Machine-learning estimates for known or invented materials (not simulated directly).

With ML-r²SCAN, we obtain for crystalline Ta3Mo on amorphous HfO2 (remark: a learned potential made the glass; this method failed a lab check) an effective work function of 3.80 eV.